Formula & Method & Remark & Ideal work of separation [J m-2] \\
\hline
NaTaO$_3$ (010)–Hf (0001) interface & ML-r2SCAN+rVV10 & this method failed a lab check & 1.32 \\
Sc-terminated ScB$_2$ (11$\bar{2}$1)–Sc (0001) interface & ML-r2SCAN+rVV10 & this method failed a lab check & 2.53 \\
CuAlO$_2$ (01$\bar{1}$2)–TiN (001) interface & ML-r2SCAN+rVV10 & this method failed a lab check & 1.09 \\
ZrSi (210)–Ni (111) interface & ML-r2SCAN+rVV10 & this method failed a lab check & 3.84 \\
Li$_2$SiO$_3$ (100)–Au (111) interface & ML-r2SCAN+rVV10 & this method failed a lab check & 0.47 \\
La-terminated La$_2$SiO$_5$ (010)–Ca (001) interface & ML-r2SCAN+rVV10 & this method failed a lab check & 0.97 \\
C49-structured TiSi$_2$ (010)–CuZn (110) interface & ML-r2SCAN+rVV10 & this method failed a lab check & 2.65 \\
ScN (001)–Au (001) interface & ML-r2SCAN+rVV10 & this method failed a lab check & 1.43 \\
Rh(111) on WC-ended W2C(110) (ζ-Fe2N structure) & ML-r2SCAN+rVV10 & this method failed a lab check & 4.89 \\
SrO (001)–TiAl (101) interface & ML-r2SCAN+rVV10 & this method failed a lab check & 1.08 \\
Sn-terminated CaSnO$_3$ (010)–In (101) interface & ML-r2SCAN+rVV10 & this method failed a lab check & 1.15 \\
α-silicon nitride-structured Si$_3$N$_4$ (10$\bar{1}$0)–Fe (110) interface & ML-r2SCAN+rVV10 & this method failed a lab check & 2.99 \\
Cu3Au(111) on NiSi2(111) (fluorite structure) & ML-r2SCAN+rVV10 & this method failed a lab check & 2.55 \\
Cd(0001) on Hf-ended SrHfO3(101) (orthorhombic perovskite structure) & ML-r2SCAN+rVV10 & this method failed a lab check & 0.73 \\
BeAl$_2$O$_4$ (101)–Cd (0001) interface & ML-r2SCAN+rVV10 & this method failed a lab check & 0.67 \\
Bi$_2$O$_3$ ($\bar{1}$01)–Pt (001) interface & ML-r2SCAN+rVV10 & this method failed a lab check & 1.28 \\
CdF$_2$ (111)–Nb (110) interface & ML-r2SCAN+rVV10 & this method failed a lab check & 1.74 \\
LiTaO$_3$ (11$\bar{2}$0)–Pb (111) interface & ML-r2SCAN+rVV10 & this method failed a lab check & 0.40 \\
corundum-structured In$_2$O$_3$ (11$\bar{2}$0)–Co (0001) interface & ML-r2SCAN+rVV10 & this method failed a lab check & 2.01 \\
Ir(001) on S-ended Ti2SC(0001) (211 MAX structure) & ML-r2SCAN+rVV10 & this method failed a lab check & 2.76 \\
LiF (001)–Ru (0001) interface & ML-r2SCAN+rVV10 & this method failed a lab check & 0.40 \\
NiSi (210)–La (111) interface & ML-r2SCAN+rVV10 & this method failed a lab check & 3.19 \\
CoAl(110) on Ni2B(112) (CuAl2 structure) & ML-r2SCAN+rVV10 & this method failed a lab check & 4.04 \\
Mg$_2$SiO$_4$ (100)–Cd (0001) interface & ML-r2SCAN+rVV10 & this method failed a lab check & 0.69 \\